Cl9 Ga1 I12 Nb3 Rb7 (P2/m, no. 10) / ML-r2SCAN+rVV10 / effective mass of electrons: 5.3 m_0
C16H12Mg2S2 (P21/m) / ML-r2SCAN+rVV10 / effective mass of electrons: 2.54 m_0
As1 La1 Se3 (Pnma, no. 62) / ML-r2SCAN+rVV10 / effective mass of electrons: 0.38 m_0
Ba4 Li10 O9 (Ima2, no. 46) / ML-r²SCAN / effective mass of electrons: 1.08 m_0
CaFe2O4-type SrIn2O4 / ML-r²SCAN / effective mass of electrons: 0.28 m_0
RbMgI3 (P63) / ML-r2SCAN+U+rVV10 / effective mass of electrons: 0.43 m_0
tetragonal K2TeBr6 / ML-r2SCAN+rVV10 / effective mass of electrons: 0.60 m_0
Ca2 O1 Se1 (Pnma, no. 62) / ML-r2SCAN+U / effective mass of electrons: 0.49 m_0